Estimates for ideal, clean interfaces

ML-r²SCAN+rVV10 run on L12 NbRh₃(100) on marcasite-type NiSb₂(010) finished: work of separation = 3.18 J/m^2
ML-r²SCAN+rVV10 run on fcc Pd(111) on rhombohedral Sb₂Te₃(0001) (remark: this method failed a lab check: work of separation) finished: work of separation = 1.75 J/m^2
ML-r²SCAN+rVV10 run on cubic LaRh₂(110) on cubic TiC(100) finished: work of separation = 2.79 J/m^2
ML-r²SCAN+rVV10 run on tetragonal Mo₅Si₃(100) on orthorhombic CaBr₂(010) (remark: this method failed a lab check: work of separation) finished: work of separation = 0.76 J/m^2